Learned estimates of DFT results for materials that may not exist:

ML-HSE predicts that TlLiZn2Se4 (space group No. 121) has an estimated VBM–CBM gap of 1.73 eV. ML-r²SCAN gives LiBe4N3 (space group No. 2) an ε(0) of 10.8. ML-r²SCAN+rVV10 with HSE06 band edges predicts that monolayer GaSe on NbSe2 (remark: this method failed a lab check) has a Schottky barrier to the conduction band of 2.16 eV. ML-r²SCAN with HSE06's shift gives melt-quenched amorphous 66ZrO2·21BaO·13SiO2 (remark: a learned potential made the glass; this method failed a lab check) an estimated optical gap E_opt from Tauc extrapolation of 5.32 eV. ML-r²SCAN predicts that RbGdBeF6 (space group No. 11) has an effective mass of electrons of 47 m_0. ML-r²SCAN+rVV10 predicts that Be3ZnGa2GeP6 (space group No. 4) has an effective mass of electrons of 0.45 m_0. ML-r²SCAN predicts that KBiS2 (space group C2/c) has an effective mass of electrons of 0.49 m_0. ML-r²SCAN+rVV10 predicts that melt-quenched amorphous W11As43S46 (remark: a learned potential made the glass) has an E_form of -0.15 eV/atom. ML-r²SCAN gives a (11-20)-oriented ZnCN2 surface (space group No. 156) a surface energy σ of 0.53 J m⁻². ML-r²SCAN+U gives Sr3RhO5 (space group No. 130) a shear modulus G of 41.4 GPa. ML-r²SCAN gives a-HfO2 with an Ag3Sb metal gate (remark: a learned potential made the glass) a rigid work of separation of 0.44 J m⁻². ML-r²SCAN predicts that Na2Tl4Hg2AuF13 (space group No. 2) has an effective mass of electrons of 3.6 m_0. ML-r²SCAN+rVV10 gives the TlS bilayer (space group No. 194) (remark: this method failed a lab check) an ideal work of separation of 0.359 J m⁻². ML-r²SCAN predicts that a (110)-oriented W3InC surface (space group No. 221) has a surface energy σ of 1.83 J m⁻². ML-r²SCAN predicts that Co2Ni2Sn (space group No. 164) has a formation energy of 0.04 eV/atom. ML-r²SCAN+rVV10 predicts that Cs2TiAg2S2O2 (space group No. 4) has a hole mass of 1.60 m_0. ML-r²SCAN+rVV10 with HSE06 band edges gives Sc(0001)/Na2O(111) a Schottky barrier to the conduction band of 1.26 eV. ML-GGA-PBEsol gives Mn3FeB4 (space group Pm) a resistivity ρ at 300 K of 41.7 uOhm cm. an ML model of a learned potential predicts that a-Si$_{0.6}$Ti$_{0.29}$Mg$_{0.11}$O$_{1.07}$N$_{0.55}$ has a dens. of 3.06 g/cc. ML-r²SCAN predicts that Sr2Be2In5C5 (space group No. 182) has a formation energy of -0.09 eV/atom. ML-r²SCAN+rVV10 gives amorphous Hf69Si19Sr8Mo4 oxide (remark: a learned potential made the glass) an E_form of -3.49 eV/atom. ML-r²SCAN gives Zr2Sc3TaSi4Au (space group No. 26) a formation energy of -0.83 eV/atom. ML-r²SCAN with HSE06 band edges gives a film of Hf5Sn3 on SiGe(001) (remark: this method failed a lab check) a Schottky barrier to the conduction band of 0.57 eV. ML-r²SCAN+rVV10 with HSE06 band edges predicts that the RbBr(110)/BaS(100) heterojunction has a valence band lineup (RbBr measured from BaS) of -1.58 eV.